Surrogate-model predictions

formula, method, work of separation [J/m²]
Pnma Ir2Si(010) on I41/amd YSi2(001), ML-predicted r2SCAN+rVV10, 3.8
ZnSnP2(110) (I-42d)/YScO3(100) (Pnma) interface, ML-predicted r2SCAN+rVV10, 1.3